Estimated by a model fitted to DFT

## MgO (magnesia), La dopant on a Mg site neighboring the H interstitial
ML-estimated HSE06 hybrid DFT results
E$_b$ (positive = bound) for (La$_\text{Mg}$-H$_\text{i}$)$^{2+}$ formed from La$_\text{Mg}^{1+}$ + H$_\text{i}^{1+}$: -0.36 eV

## Si (silicon), substitutional Al impurity neighboring a substitutional Zn impurity
ML-HSE06 hybrid DFT results
E$_b$ (positive = bound) for neutral defects: 1.17 eV

## zinc-blende ZnSe in F-43m, Al on Zn's site next to C on Se's site
ML-HSE06 hybrid DFT results
E$_b$ (positive = bound) for (Al$_\text{Zn}$-C$_\text{Se}$)$^{0}$ formed from Al$_\text{Zn}^{1+}$ + C$_\text{Se}^{1-}$: 0.86 eV

## GaN (gallium(III) nitride), Hf dopant on a Ga site neighboring a Ta dopant on a Ga site
estimated HSE06 hybrid DFT results
E$_b$ (positive = bound) for (Hf$_\text{Ga}$-Ta$_\text{Ga}$)$^{2+}$ formed from Hf$_\text{Ga}^{1+}$ + Ta$_\text{Ga}^{1+}$: -0.22 eV

## fluorite calcium fluoride, N dopant on a F site neighboring a F interstitial
ML-HSE06 hybrid DFT results
E$_b$ (positive = bound) for (N$_\text{F}$-F$_\text{i}$)$^{4+}$ formed from N$_\text{F}^{3+}$ + F$_\text{i}^{1+}$: 1.72 eV

## rhombohedral LAO in #167, Ga dopant on a La site neighboring a vacancy on the O sublattice
surrogate HSE06 hybrid DFT results
E$_b$ (positive = bound) for neutral defects: 0.72 eV

## Ge (germanium), substitutional Ag impurity neighboring a substitutional Y impurity
ML-predicted HSE06 hybrid DFT results
E$_b$ (positive = bound) for (Ag$_\text{Ge}$-Y$_\text{Ge}$)$^{0}$ formed from Ag$_\text{Ge}^{0}$ + Y$_\text{Ge}^{1-}$ + h⁺: 0.95 eV

## 4H-SiC in P63mc, F on C's site next to In on Si's site
estimated HSE06 hybrid DFT results
E$_b$ (positive = bound) for (F$_\text{C}$-In$_\text{Si}$)$^{1-}$ formed from F$_\text{C}^{0}$ + In$_\text{Si}^{1-}$: 1.49 eV